orthorhombic Na2O2H2SeCl4 (Cmc21) by ML-DFT (r2SCAN) → hole effective mass 2.93 m_e
PbZr0.75Sn0.25O3/SrHf0.25Ti0.75O3 heterojunction on GdScO3(001) by an ML model of a dielectric-dependent hybrid + SOC (remark: this method failed a lab check) → barrier height for holes going from PbZr0.75Sn0.25O3 to SrHf0.25Ti0.75O3 0.73 eV
triclinic Cs3Mo3(PO4)(SO4)5 (P1), pair of Cs_S and S_Cs antisite defects, charge: 0 by ML-DFT (r2SCAN) → antisite pair formation energy (nearby sites) 4.62 eV
tetragonal ScAsO4 (I41/a) by ML-DFT (r2SCAN) → average lattice thermal conductivity κ_L at room temperature without isotope scattering (Boltzmann transport equation, r2SCAN) 9.9 W/m-K
cubic BiBrCl2 (I-43d) by ML-r2SCAN+U+rVV10 → hole effective mass 3.00 m_e
single-layer SnS on a Ti3C2Cl2 electrode by ML-r2SCAN+rVV10 with HSE06 band edges (remark: this method failed a lab check) → electron injection barrier 1.63 eV
Ca2PtSnO6 (P21/c), V on Sn's site by ML-hybrid DFT (HSE06) (remark: further charges may be stable) → trap level E_t − E_v (0/+) 0.81 eV
4H-SiC(000-1) contacted by Hf2Ga3 by ML-r2SCAN with HSE06 band edges (remark: this method failed a lab check) → electron injection barrier 1.34 eV
AlN(10-10) contacted by Au2Pb by ML-r2SCAN with HSE06 band edges (remark: this method failed a lab check) → electron injection barrier 2.96 eV
CsZnIn2As3 (P42/mmc) by ML-r2SCAN+rVV10 → average lattice thermal conductivity κ_L at room temperature without isotope scattering (Boltzmann transport equation, r2SCAN) 1.46 W/m-K
rhombohedral Ra4CaZr5O15 (R-3m) by ML-DFT (r2SCAN) → bulk modulus B_0 161 GPa
tetragonal HgSnPo (P4/nmm), (101) face by ML-DFT (r2SCAN) → vacuum work function 4.27 eV
a-HfO2 covered by crystalline TaTiN2, with 7 interfacial O atoms per nm² by ML-DFT (r2SCAN) (remark: a learned potential made the glass) → work of adhesion W_ad for rigid separation 4.74 J/m2
CoAlF6 (P-31c) by ML-r2SCAN+U → bulk modulus B_0 70 GPa
In2AsP(001) contacted by TiPt3 by ML-DFT (r2SCAN) → energy per unit interface area 0.76 J/m2
(CH4)8(CS2) (C2), Si on C's site by an ML model of the study of a defect (r2SCAN+rVV10, against HSE06's band edges) (remark: further charges may be stable) → E_form (mid-gap Fermi level, growth conditions favoring the defect) 1.87 eV